{"compound": "TaPd2 on Si(110), with Al segregation", "method": "ML-r2SCAN", "interface energy [J/m²]": 0.00}
{"compound": "Tl2MnSnSe4(110) surface", "space_group": "I-42m, No. 121", "method": "ML-r2SCAN", "ionization energy [eV]": 4.63}
{"compound": "Tl3AsS3", "space_group": "R3m", "system": "(11-23) surface, from the bulk band edges", "method": "ML-r²SCAN+rVV10", "ionization energy [eV]": 4.97}
{"compound": "Ni5P", "space_group": "P-62m, No. 189", "method": "ML-r2SCAN", "bulk modulus [GPa]": 221}
{"compound": "FeTcO3", "space_group": "R-3, No. 148", "method": "ML-HSE06", "formation energy [eV/atom]": -1.54}
{"compound": "Mg4PdIn2", "space_group": "Cmmm", "method": "ML-HSE06", "estimated band gap [eV]": 0.00}
{"compound": "amorphous Nb–Co (92 at.% Nb and 8 at.% Co)", "method": "ML-r²SCAN+rVV10", "remark": "a learned potential made the glass", "Young's modulus [GPa]": 103}
{"compound": "Rh(111) on a Ca-ended CaZrO3(010) (orthorhombic perovskite type) substrate", "method": "ML-r²SCAN+rVV10 with HSE06 band edges", "electron barrier [eV]": 2.37}
{"compound": "SrAgGa2Si(110) surface", "space_group": "Imm2, No. 44", "method": "ML-r2SCAN", "surface energy [J/m2]": 0.88}
{"compound": "Hf3AuN(100) surface", "space_group": "Pm-3m, No. 221", "method": "ML-r²SCAN+rVV10", "surface energy [J/m2]": 2.14}
{"compound": "KNa2BiO3", "space_group": "Pnma", "system": "(001) surface, from the bulk band edges", "method": "ML-HSE06", "ionization energy [eV]": 4.42}
{"compound": "La2Nb6Ga4Ru5Au3", "space_group": "P4/mmm", "method": "ML-r2SCAN", "estimated band gap [eV]": 0.00}
{"compound": "SrZn2F6", "space_group": "C2/m, No. 12", "system": "Ag substituting for Zn (AgZn)", "method": "ML-r²SCAN with HSE06 band edges", "remark": "further charges may be stable", "transition level above valence band (+1/0) [eV]": 1.33}
{"compound": "amorphous Al37As33Sr30 oxide", "method": "ML-HSE06", "remark": "a learned potential made the glass", "estimated gap with tail states [eV]": 4.91}
{"compound": "RbPt5Ge2", "space_group": "Immm, No. 71", "method": "ML-PBEsol", "bulk modulus [GPa]": 132}
{"compound": "K on Cd2SeTe(110)", "method": "ML-r2SCAN", "interface energy [J/m²]": -1.95}
{"compound": "In2AlP3", "space_group": "I-4m2, No. 119", "system": "C substituting for In (CIn)", "method": "an ML model of the study of a defect (r²SCAN, against HSE06's band edges)", "remark": "further charges may be stable", "defect's formation energy in mid-gap, under the growth that favours it [eV]": 2.91}
{"compound": "RbErO2", "space_group": "R-3m, No. 166", "system": "Zr substituting for Er (ZrEr), in the growth limit that most favours this defect", "method": "ML-r²SCAN with HSE06 band edges", "remark": "further charges may be stable", "formation energy with Fermi level in mid gap [eV]": -0.77}
{"compound": "NaNiSbO4(101) surface", "space_group": "Imma, No. 74", "method": "an ML model of the study of adsorption in HSE06 (starting from r²SCAN's structures)", "adsorption energy of CO by HSE06 [eV]": -0.85}
{"compound": "Gd2Te3", "space_group": "C2/m, No. 12", "system": "Ti substituting for Gd (TiGd)", "method": "ML-r²SCAN with HSE06 band edges", "remark": "further charges may be stable", "transition level above valence band (+1/0) [eV]": 0.43}
{"compound": "interface of In0.1875Al0.0625Ga0.75As with GaAs grown on InP(001)", "method": "ML-HSE06 + spin-orbit coupling", "remark": "this method failed a lab check", "electron barrier from the first layer into the second [eV]": 0.07}
{"compound": "SrCrSn2F8", "space_group": "Pmmm", "method": "ML-r²SCAN+U", "remark": "without LO-TO splitting", "highest zone-center phonon frequency [cm-1]": 467}
{"compound": "PbBi2Te2S2 homobilayer", "method": "ML-r²SCAN+rVV10", "remark": "this method failed a lab check", "work of separation [J/m²]": 0.291}
{"compound": "La3CuO6", "space_group": "P2/m", "system": "(110) surface, from the bulk band edges", "method": "ML-r2SCAN", "ionization energy [eV]": 5.52}